Surrogate-model predictions

ML-estimated r²SCAN+rVV10 run on P6/mmm SrAg5(0001) on I4/mmm MoSi2(101) finished: work of separation W_sep = 2.34 J/m2
ML-estimated r²SCAN+rVV10 run on Ti5Te4(100)/Sb(0001) junction finished: work of separation W_sep = 0.27 J/m2
ML-estimated r²SCAN+rVV10 run on P-6m2 WC(10-10) on P63/mmc Tc(0001) finished: work of separation W_sep = 5.47 J/m2
ML-estimated r²SCAN+rVV10 run on LaRh2(111)/YMg(110) junction finished: work of separation W_sep = 2.38 J/m2
ML-estimated r²SCAN+rVV10 run on P4/nmm BaZrN2(001) on P63/mmc MoTe2(0001) finished: work of separation W_sep = 0.5 J/m2
ML-estimated r²SCAN+rVV10 run on LuMg(110)/Ir(100) junction finished: work of separation W_sep = 5.39 J/m2
ML-estimated r²SCAN+rVV10 run on Tm(10-10)/BaTe(100) junction (remark: this method failed a lab check: work of separation) finished: work of separation W_sep = 0.87 J/m2
ML-estimated r²SCAN+rVV10 run on Ni3Sn4(001)/CaAg(111) junction finished: work of separation W_sep = 1.81 J/m2
ML-estimated r²SCAN+rVV10 run on Ti3Al(0001)/Zr2InN(0001) junction finished: work of separation W_sep = 4.02 J/m2
ML-estimated r²SCAN+rVV10 run on PaAs2(001)/Fe3Al(100) junction finished: work of separation W_sep = 3.76 J/m2
ML-estimated r²SCAN+rVV10 run on TaN(10-10) (P-6m2)/Ru(10-11) junction finished: work of separation W_sep = 2.96 J/m2
ML-estimated r²SCAN+rVV10 run on SnO2(100)/Pb(111) interface (remark: this method failed a lab check: a work of adhesion's change between two substrates) finished: work of separation W_sep = 0.68 J/m2